# A fitted model's guesses for real and hypothetical materials

## Cs2FrVTe4 in C2/c
ML-r2SCAN+rVV10 results
shear elastic modulus: 4.47 GPa

## amorphous Si59Ta35Ti6 oxide
ML-HSE06 hybrid DFT results
remark: a learned potential made the glass
predicted band gap (tail states included): 5.04 eV

## cubic SrO (100)/cubic Sn (111) interface, lattice match 4
ML-r2SCAN+rVV10 with HSE06 band edges results
VBO (SrO − Sn): -2.90 eV

## AtGaC<sub>2</sub>O<sub>6</sub> in R-3, no. 148, (0001) surface
ML-r2SCAN+rVV10 results
valence band maximum below the vacuum level: 5.80 eV

## IrGe/ZnO (000-1) interface
ML-r2SCAN meta-GGA results
γ<sub>int</sub>: 1.35 J/m2

## ScMg<sub>5</sub>Co<sub>2</sub> intermetallic in Immm, no. 71, (010) surface
ML-r2SCAN+rVV10 results
surface energy σ: 0.97 J/m2

## NbCu intermetallic in P4/mmm, no. 123, Nb vacancy hopping, path: the easiest
ML-r2SCAN on a learned potential's paths results
activation energy for migration: 0.80 eV

## MgScZrN<sub>3</sub> (magnesium scandium zirconium nitride) in C2/m, no. 12
ML-r2SCAN meta-GGA results
predicted band gap E<sub>g</sub>: 0.91 eV

## Zn7PdPt4AuO2 in P-4m2
ML-r2SCAN meta-GGA results
shear elastic modulus: 39.5 GPa

## amorphous Ge26Sb8Te47S19
ML-r2SCAN+D3 results
remark: a learned potential made the glass
formation energy: -0.04 eV per atom

## Zr<sub>3</sub>Cu<sub>4</sub>Si<sub>2</sub>/Si (001) interface, with interfacial C
ML-r2SCAN with HSE06 band edges results
remark: this method failed a lab check
electron injection barrier: 0.27 eV

## PtTiO<sub>4</sub> (platinum titanium oxide) in I4<sub>1</sub>/a, no. 88, Ti-site vacancy (V<sub>Ti</sub>)
ML-r2SCAN with HSE06 band edges results
remark: further charges may be stable
E(0/−) - E<sub>VBM</sub>: 0.85 eV

## ZrNCl monolayer in contact with Pd (100)
ML-r2SCAN+rVV10 with HSE06 band edges results
remark: this method failed a lab check
electron injection barrier: 0.20 eV

## In<sub>3</sub>GeO<sub>6</sub> in R-3, no. 148, (0001) surface
ML-r2SCAN meta-GGA results
r²SCAN adsorption energy of H: -0.13 eV

## In<sub>0.3125</sub>Ga<sub>0.6875</sub>As/Al<sub>0.75</sub>Ga<sub>0.25</sub>As heterojunction, (001) orientation, at the in-plane lattice constant of GaAs
ML-HSE06 + spin-orbit coupling results
remark: this method failed a lab check
VBO (In<sub>0.3125</sub>Ga<sub>0.6875</sub>As − Al<sub>0.75</sub>Ga<sub>0.25</sub>As): 0.56 eV

## a-Ga<sub>20</sub>Ge<sub>21</sub>Si<sub>9</sub>Se<sub>41</sub>Te<sub>9</sub>
ML-HSE06 hybrid DFT results
remark: a learned potential made the glass
predicted electronic band gap ignoring tail states: 1.98 eV

## a-Si<sub>76</sub>Cu<sub>16</sub>O<sub>8</sub> (2.239 g/cc)
ML-r2SCAN meta-GGA results
remark: a learned potential made the glass
low-frequency dielectric constant: 16.0

## omega-hafnium, single manganese impurity atom
ML-r2SCAN meta-GGA results
solution energy relative to the elemental solute: 0.48 eV

## Sr<sub>3</sub>Au gate on amorphous HfO<sub>2</sub>, with 7 O/nm² at the interface
ML-r2SCAN meta-GGA results
remark: a learned potential made the glass
unrelaxed W<sub>sep</sub>: 2.95 J/m2

## La<sub>0.5</sub>Bi<sub>0.5</sub>Al<sub>0.75</sub>In<sub>0.25</sub>O<sub>3</sub>/PbZr<sub>0.75</sub>Hf<sub>0.25</sub>O<sub>3</sub> heterojunction, (001) orientation, at the in-plane lattice constant of SrTiO<sub>3</sub>
an ML model of a dielectric-dependent hybrid + spin-orbit coupling results
remark: this method failed a lab check
VBO (La<sub>0.5</sub>Bi<sub>0.5</sub>Al<sub>0.75</sub>In<sub>0.25</sub>O<sub>3</sub> − PbZr<sub>0.75</sub>Hf<sub>0.25</sub>O<sub>3</sub>): -0.55 eV

## Co<sub>2</sub>Si/InP (001) interface
ML-r2SCAN meta-GGA results
γ<sub>int</sub>: 1.22 J/m2

## Mg<sub>2</sub>Al<sub>2</sub>Ga<sub>8</sub>Mo<sub>3</sub> intermetallic in R3m, no. 160, (01-18) surface
ML-DFT (PBEsol) results
surface energy σ: 1.39 J/m2

## Hf<sub>3</sub>Ni<sub>2</sub>Ru intermetallic in P4/mmm, no. 123
ML-r2SCAN meta-GGA results
ħω_p: 4.37 eV

## Si/amorphous Sc<sub>0.6</sub>Zr<sub>0.4</sub>O<sub>1.03</sub>N<sub>0.44</sub> interface
ML-r2SCAN with hybrid band edges results
remark: a learned potential made the glass; this method failed a lab check
CBO (Sc<sub>0.6</sub>Zr<sub>0.4</sub>O<sub>1.03</sub>N<sub>0.44</sub> − Si): 0.95 eV